Estimates for ideal, clean interfaces

We ran ML-predicted r2SCAN+rVV10 on hexagonal MoS2(0001) deposited on hexagonal CdS(0001)B and found that its separation work is 0.36 J/m2.

We ran ML-predicted r2SCAN+rVV10 on AlB2-type ThNi2(10-11) deposited on orthorhombic Hf3AlN(021) and found that its separation work is 3.47 J/m2.

When cubic CsF(100) deposited on cubic ZrO2(111) is calculated with ML-predicted r2SCAN+rVV10, the separation work is 0.63 J/m2.

When γ′-Cu3Al(001) deposited on rhombohedral Sb2Te3(0001) is calculated with ML-predicted r2SCAN+rVV10 (remark: this method failed a lab check: work of separation), the separation work is 0.88 J/m2.

When orthorhombic CrB(111) deposited on trigonal SiO2(01-11) is calculated with ML-predicted r2SCAN+rVV10 (remark: this method failed a lab check: work of separation), the separation work is 1.5 J/m2.

When rhombohedral Zr3O(0001) deposited on trigonal MgO2H2(0001) is calculated with ML-predicted r2SCAN+rVV10 (remark: this method failed a lab check: work of separation), the separation work is 0.65 J/m2.

We ran ML-predicted r2SCAN+rVV10 on C15 YPt2(110) deposited on fcc Cu(111) and found that its separation work is 3.15 J/m2.

When tetragonal BaTiO3(110) deposited on orthorhombic Ta3N5(110) is calculated with ML-predicted r2SCAN+rVV10, the separation work is 1.56 J/m2.

When cubic LaTe(100) deposited on triclinic Fe3Al2Si3(001) is calculated with ML-predicted r2SCAN+rVV10 (remark: this method failed a lab check: work of separation), the separation work is 1.92 J/m2.

When monoclinic Nb2Se(001) deposited on fcc Rh(100) is calculated with ML-predicted r2SCAN+rVV10, the separation work is 2.82 J/m2.

We ran ML-predicted r2SCAN+rVV10 on rhombohedral RbNdSe2(10-11) deposited on cubic SrS(100) and found that its separation work is 0.29 J/m2.

We ran ML-predicted r2SCAN+rVV10 on D03 Fe3Al(100) deposited on zircon-type ZrSiO4(110) (remark: this method failed a lab check: work of separation) and found that its separation work is 1.36 J/m2.

We ran ML-predicted r2SCAN+rVV10 on hexagonal Nb3Se4(10-10) deposited on tetragonal Sn(101) and found that its separation work is 1.23 J/m2.

We ran ML-predicted r2SCAN+rVV10 on TiSi2(001) [Cmcm] deposited on cubic CdS(110) (remark: this method failed a lab check: work of separation) and found that its separation work is 0.94 J/m2.

We ran ML-predicted r2SCAN+rVV10 on cubic TmAu(110) deposited on hexagonal PbI2(0001) [4H polytype] (remark: this method failed a lab check: work of separation) and found that its separation work is 0.76 J/m2.

We ran ML-predicted r2SCAN+rVV10 on Fm-3m Al(111) on Fddd TiGe2(111) and found that its separation work is 1.61 J/m2.